Estimates, from a fitted model

For each compound: ML-estimated enthalpy of formation ΔH_f [eV/atom]; ML-estimated Debye temperature [kelvin]; ML-estimated volume per atom V₀ [Å³]
TbNaS$_{3}$: -1.63 254 22.9
Au2S3: 0.00 165 21.8
GaCsI$_{4}$: -1.05 102 45.8
Mo$_{4}$InS$_{8}$: -0.89 332 18.40
RbSbO2: -1.65 201 21.0
CoCa$_{3}$SiO$_{4}$F$_{5}$: -3.38 469 12.57
Al$_{2}$Se$_{3}$O$_{12}$: -1.52 439 12.79
Ag$_{2}$ScF$_{5}$ (Immm): -2.67 235 14.21
Pt$_{6}$Cu$_{2}$Mg$_{3}$: -0.53 274 14.74
LaSeI: -2.06 173 34.1
Ni5Pb2F18: -2.09 331 12.29
Bi$_{3}$O$_{8}$Re (P2$_{1}$/c): -1.44 246 14.45
Ni$_{11}$Ce$_{3}$: -0.35 302 14.11
AgIrC (R3m): 0.36 261 14.09
Sc2Ni7: -0.41 414 12.69
Ba$_{4}$Rb$_{2}$Si$_{5}$N$_{10}$: -1.25 346 16.14